{"compound": "Hf₂Ga₃/cadmium selenide (0001) stack", "method": "ML-r²SCAN", "interface energy [J/m²]": 0.18}
{"compound": "TiH2 on InAlAs2(001)", "method": "ML-r²SCAN", "interface energy [J/m²]": 0.89}
{"compound": "NbRh/zinc telluride (001) stack", "method": "ML-r²SCAN", "interface energy [J/m²]": 0.87}
{"compound": "trinickel boride/H-terminated diamond(001) stack", "method": "ML-r²SCAN", "interface energy [J/m²]": 2.52}
{"compound": "Rh₂Ge/zinc selenide (110) stack", "method": "ML-r²SCAN", "interface energy [J/m²]": 1.18}
{"compound": "Pd₂B/Ga₂AsP(110) stack", "method": "ML-r²SCAN", "interface energy [J/m²]": 0.56}
{"compound": "TiNiGa/indium phosphide (001) stack", "method": "ML-r²SCAN", "interface energy [J/m²]": 0.28}
{"compound": "Ta₅B₆/silicon(001) stack", "method": "ML-r²SCAN", "interface energy [J/m²]": 1.75}
{"compound": "Ca5Sb3 on InGaP2(001)", "method": "ML-r²SCAN", "interface energy [J/m²]": -0.41}
{"compound": "Zr₃Si₂/gallium nitride (0001̄) stack", "method": "ML-r²SCAN", "interface energy [J/m²]": 0.02}
{"compound": "PdGe on α-Ga2O3(0001)", "method": "ML-r²SCAN", "interface energy [J/m²]": 1.48}
{"compound": "cobalt disilicide/zinc selenide (001) stack", "method": "ML-r²SCAN", "interface energy [J/m²]": 1.67}